Machine-learning estimates, not calculations

When cubic LaMg<sub>3</sub>(111) on monoclinic Ta<sub>2</sub>Te<sub>3</sub>(20-1) is calculated with estimated r²SCAN+rVV10, the work of separation is 1.26 J/m².
We ran estimated r²SCAN+rVV10 on I4/mcm Hf2Si(001) on C2/m Al2O3(100) (remark: this method failed a lab check: work of separation) and found that its work of separation is 1.63 J/m².
We ran estimated r²SCAN+rVV10 on Pm-3m HoTl(111) on P-3m1 CaMg2N2(0001) (remark: this method failed a lab check: work of separation) and found that its work of separation is 1.26 J/m².
We ran estimated r²SCAN+rVV10 on W(100) [Pm-3n] on cubic PdGa(110) and found that its work of separation is 4.18 J/m².
We ran estimated r²SCAN+rVV10 on CuAu(101) on a Zr-terminated SrZrO<sub>3</sub>(010) substrate (remark: this method failed a lab check: a work of adhesion's change between two substrates) and found that its work of separation is 1.08 J/m².
We ran estimated r²SCAN+rVV10 on cubic PrPt<sub>2</sub>(100) on cubic Pt(100) and found that its work of separation is 4.33 J/m².
We ran estimated r²SCAN+rVV10 on cubic NbRh<sub>3</sub>(110) on cubic Al(111) and found that its work of separation is 4.84 J/m².
We ran estimated r²SCAN+rVV10 on rhombohedral La<sub>2</sub>GeI<sub>2</sub>(0001) on tetragonal MgH<sub>2</sub>(101) and found that its work of separation is 0.17 J/m².
When orthorhombic BaAg<sub>2</sub>(011) on cubic GaAs(110) is calculated with estimated r²SCAN+rVV10 (remark: this method failed a lab check: work of separation), the work of separation is 1.06 J/m².
We ran estimated r²SCAN+rVV10 on tetragonal Zr<sub>2</sub>Ni(110) on hexagonal LaZn<sub>5</sub>(0001) and found that its work of separation is 3.63 J/m².
We ran estimated r²SCAN+rVV10 on Fm-3m YB12(110) on Ia-3 Dy2O3(110) (remark: this method failed a lab check: work of separation) and found that its work of separation is 2.66 J/m².
When Pm-3m CuAu3(111) on Pm-3m Ti3InN(111) is calculated with estimated r²SCAN+rVV10, the work of separation is 3.57 J/m².
When hexagonal NbSe<sub>2</sub>(0001) on hexagonal Ti<sub>3</sub>SiC<sub>2</sub>(10-12) is calculated with estimated r²SCAN+rVV10, the work of separation is 1.23 J/m².
We ran estimated r²SCAN+rVV10 on hexagonal CuS(0001) on monoclinic Pt<sub>5</sub>Se<sub>4</sub>(001) and found that its work of separation is 1.03 J/m².
When Cmcm ZrSi2(021) on Im-3m Ta(111) is calculated with estimated r²SCAN+rVV10, the work of separation is 4.24 J/m².
When rhombohedral BaGeF<sub>6</sub>(01-12) on cubic CsPbF<sub>3</sub>(100) is calculated with estimated r²SCAN+rVV10, the work of separation is 0.63 J/m².